Machine-learning estimates, not calculations

{"compound": "Fm-3m Pt(110) on Cmcm Pd3Te2(010)", "method": "ML-predicted r²SCAN+rVV10", "work of separation [J/m²]": 3.21}
{"compound": "Fm-3m Ir (111) on P6₃mc Ru₇B₃ (0001)", "method": "ML-predicted r²SCAN+rVV10", "work of separation [J/m²]": 5.25}
{"compound": "Pm-3m Po (100) on Pm-3m YPt₃ (100)", "method": "ML-predicted r²SCAN+rVV10", "work of separation [J/m²]": 2.31}
{"compound": "Immm RbO (001) on Fm-3m LiF (100)", "method": "ML-predicted r²SCAN+rVV10", "work of separation [J/m²]": 0.16}
{"compound": "Pm-3m NbRh₃ (110) on P31c Si₃N₄ (10-10)", "method": "ML-predicted r²SCAN+rVV10", "remark": "this method failed a lab check: work of separation", "work of separation [J/m²]": 3.7}
{"compound": "Fm-3m Pt (110) on I4/mcm V₅Si₃ (100)", "method": "ML-predicted r²SCAN+rVV10", "work of separation [J/m²]": 5.88}
{"compound": "K (110) on zircon-type YVO₄ (110)", "method": "ML-predicted r²SCAN+rVV10", "remark": "this method failed a lab check: a work of adhesion's change between two substrates", "work of separation [J/m²]": 0.71}
{"compound": "Im-3m Li(110) on Pnma HfSi(001)", "method": "ML-predicted r²SCAN+rVV10", "work of separation [J/m²]": 1.97}
{"compound": "I4/mcm CsN3(110) on P3121 Te(10-10)", "method": "ML-predicted r²SCAN+rVV10", "work of separation [J/m²]": 0.17}
{"compound": "P6/mmm ThNi₂ (10-10) on Fm-3m Ca (110)", "method": "ML-predicted r²SCAN+rVV10", "work of separation [J/m²]": 3.06}
{"compound": "I4/mcm Ta2Ni(110) on Fm-3m HfC(100)", "method": "ML-predicted r²SCAN+rVV10", "work of separation [J/m²]": 3.62}
{"compound": "R-3m MgB₉N (01-15) on Fd-3m C (100)", "method": "ML-predicted r²SCAN+rVV10", "work of separation [J/m²]": 4.66}
{"compound": "I4/mmm In (101) on P-3m1 SiTe₂ (10-10)", "method": "ML-predicted r²SCAN+rVV10", "work of separation [J/m²]": 0.7}
{"compound": "P63/mmc La(0001) on R-3c NaNO3(0001)", "method": "ML-predicted r²SCAN+rVV10", "remark": "this method failed a lab check: work of separation", "work of separation [J/m²]": 3.52}
{"compound": "Cmcm YGe (001) on Fm-3m PbS (111)", "method": "ML-predicted r²SCAN+rVV10", "remark": "this method failed a lab check: work of separation", "work of separation [J/m²]": 1.43}
{"compound": "R-3m RbLaO₂ (0001) on I4/mmm Sr₂ZnN₂ (001)", "method": "ML-predicted r²SCAN+rVV10", "work of separation [J/m²]": 0.21}
{"compound": "Fm-3m SrS(100) on P63mc BeO(10-10)", "method": "ML-predicted r²SCAN+rVV10", "work of separation [J/m²]": 1.14}
{"compound": "Fm-3m Rb₂PtCl₆ (111) on P-3m1 BaMg₂P₂ (0001)", "method": "ML-predicted r²SCAN+rVV10", "work of separation [J/m²]": 0.52}
{"compound": "P6/mmm NbAu₂ (10-10) on P4₂/nmc HfO₂ (001)", "method": "ML-predicted r²SCAN+rVV10", "remark": "this method failed a lab check: work of separation", "work of separation [J/m²]": 2.2}
{"compound": "P6₃/mmc Dy (0001) on P4₂/mmc PtS (100)", "method": "ML-predicted r²SCAN+rVV10", "remark": "this method failed a lab check: work of separation", "work of separation [J/m²]": 3.96}
{"compound": "Pnma SrCaGe (100) on F-43m BAs (100)", "method": "ML-predicted r²SCAN+rVV10", "work of separation [J/m²]": 1.51}
{"compound": "Fm-3m Co₂FeAl (100) on F-43m ZnTe (110)", "method": "ML-predicted r²SCAN+rVV10", "remark": "this method failed a lab check: work of separation", "work of separation [J/m²]": 1.83}
{"compound": "Ccce AuSn₄ (010) on Pnma TiB (001)", "method": "ML-predicted r²SCAN+rVV10", "work of separation [J/m²]": 2.81}
{"compound": "I4₁/amd MoB (001) on Pm-3m RuAl (110)", "method": "ML-predicted r²SCAN+rVV10", "work of separation [J/m²]": 4.95}